ML-r2SCAN + spin-orbit coupling gives Al2GeO4(OH)2 [C2/c] a conduction band spin-splitting energy of 0 meV.
ML-r2SCAN predicts that Zr8Mo4N3 [C2/m] has an elastic stiffness constant C44 of 84 GPa.
ML-r2SCAN+rVV10 with HSE06 band edges gives the point defect Li_{Pb} in PbS [Fm-3m] (growth conditions most conducive to defect formation) (remark: further charges may be stable) a formation energy in the 0 charge state with the Fermi level at the valence band maximum of 0.3 eV.
ML-r2SCAN+rVV10 gives Ir(111) deposited on Zr-ended 211 MAX-structured Zr2SnC(0001) an equilibrium interfacial distance d0 of 2.3 Å.
ML-r2SCAN gives La2HoHfAs4 [P2/m] a minimum unscreened plasma energy over polarizations of 3.6 eV.
ML-r2SCAN+rVV10 predicts that K2TiI2Cl4 [I4/mmm] has an energy offset of the second conduction band from the first of 0.0 eV.
ML-r2SCAN predicts that Mn6Nb24Ir12N29 [R-3m] has a density of states at the Fermi energy of 0.33 per eV per atom.
ML-r2SCAN gives GaMnRh2 [P4/mmm] an absolute spin polarisation at the Fermi level of 7 %.
ML-r2SCAN gives Ag2SnF8 [R-3m] a vibrational Helmholtz energy A_vib at 50 K of 45 meV per atom.
ML-r2SCAN+rVV10 shifted to the HSE06 gap predicts that Ag9Te3Pd2Pb2Br13 [P4/m] has an Abbe number Vd of 7.
ML-r2SCAN+rVV10 gives SnCl [P4/nmm] a visible light transmittance of a 10 nm film of 41 %.
ML-r2SCAN predicts that Cs5Ir14O28 [P-6] has an interband ε2 at 5 eV of 3.5.